Compound	Symmetry	Case	Functional	Lattice thermal conductivity [W/(m K)]
rhombohedral LiTl3RuO6	R-3c, #167	for T = 300 K	ML-r²SCAN	1.44
hexagonal Dy3CuGeSe7	P6_3, #173	for T = 300 K	ML-r²SCAN	1.11
orthorhombic Sn2Sb2O5	Cmce, #64	for T = 300 K	ML-r²SCAN	1.83
orthorhombic Na2Li4Cu3Ag3S6	Ibam, #72	for T = 300 K	ML-r²SCAN	0.83
tetragonal MgMnTe2	P-4m2, #115	for T = 300 K	ML-r²SCAN+rVV10	11.1
monoclinic Mn3Cu4Si2Po8Te4	P2_1/c, #14	for T = 300 K	ML-r²SCAN+rVV10	0.90
orthorhombic thorium disulfide	Pnma, #62	for T = 300 K	ML-r²SCAN	2.42
orthorhombic NdLuSc2O6	Pmc2_1, #26	for T = 300 K	ML-r²SCAN	2.48
orthorhombic CaSiSeO6	Ccce, #68	for T = 300 K	ML-r²SCAN	16.2
Mg3ScNi9Se3N15	Pmn21	at 300 K	ML-r²SCAN	9.9
cubic Sr6Be3SO12	P-43m, #215	for T = 300 K	ML-r²SCAN	1.64
monoclinic Nb2WMoO11	P2_1/m, #11	for T = 300 K	ML-r²SCAN+rVV10	3.9
monoclinic neodymium carbodiimide	C2/m, #12	for T = 300 K	ML-r²SCAN	7.5
monoclinic Ge3AsP2	C2/m, #12	for T = 300 K	ML-r²SCAN	20.6
triclinic NaCdVO4	P-1, #2	for T = 300 K	ML-r²SCAN	1.50
tetragonal NaGaGeO4	I-4, #82	for T = 300 K	ML-r²SCAN	6.3
triclinic Hf5Te3Ru2Se20	P1, #1	for T = 300 K	ML-r²SCAN+rVV10	1.90
orthorhombic Ga2RhSe3F3	Imma, #74	for T = 300 K	ML-r²SCAN+rVV10	6.5
trigonal silver hexafluorotantalate	P-31c, #163	for T = 300 K	ML-r²SCAN	0.67
Pb7Sb2F20	Imm2	at 300 K	ML-r²SCAN+rVV10	0.61
tetragonal CaCoTi2O6	P4_2mc, #105	for T = 300 K	ML-r²SCAN+U	4.1
monoclinic BeZn2Se3	Cc, #9	for T = 300 K	ML-r²SCAN+rVV10	14.7
orthorhombic Hf(MoO4)2	Pnma, #62	for T = 300 K	ML-r²SCAN	1.41
rhombohedral Ta4V2Si3N14	R3c, #161	for T = 300 K	ML-r²SCAN	6.1
tetragonal ordered Sn0.25Ge0.25Si0.5	I-42d, #122	for T = 300 K	ML-r²SCAN	59
cubic RhPO	P2_13, #198	for T = 300 K	ML-r²SCAN	43
Ba2OF2	Ibam	at 300 K	ML-r²SCAN+rVV10	2.75
rhombohedral Na4CaAs2	R-3m, #166	for T = 300 K	ML-r²SCAN+rVV10	1.43
orthorhombic RbBeVO4	Pna2_1, #33	for T = 300 K	ML-r²SCAN	1.35
chalcopyrite cadmium silicon phosphide	-	for T = 300 K	ML-r²SCAN	13.0
hexagonal La3CdCrS7	P6_3, #173	for T = 300 K	ML-r²SCAN	1.60
MgZn2F6	P-31m	at 300 K	ML-r²SCAN	6.3